ML-r²SCAN predicts that a neutral Cu vacancy (V_Cu) in CuRhCoTi (No. 47) (Cu-rich) has an unrelaxed formation energy E_f of 1.79 eV.
ML-r2SCAN with spin–orbit coupling predicts that C11H12Cl3N2O2PSe (P-1) has a k-linear conduction-band spin-splitting coefficient of 0.0000 eV Å.
ML-r2SCAN+U gives MnMgB2O6 (No. 148) (at a temperature of 300 K) a median group velocity of heat-carrying phonons of 4.83 km/s.
ML-r²SCAN gives Y3Ru2Ag (P4/mmm) a Debye-averaged speed of sound of 2.57 km/s.